Machine-learning estimates for materials that may not exist (not first-principles results).

When Zn6Ag2Hf (space group Immm) is calculated with ML-r²SCAN, the ε″ (interband, 1.25 eV) is 37.4.

We ran ML-r²SCAN on Na3POS3 (space group Cmc21) and found that its bulk modulus −V(∂P/∂V) is 28 GPa.

We ran ML-r²SCAN on Zn2Pt2Ca (space group P2_1/m) and found that its ε″ (interband, 1 eV) is 34.4.

When Ba3Ir7Al2 (space group R-3m) is calculated with ML-r²SCAN, the bandwidth of hyperbolic dispersion is 0.000 eV.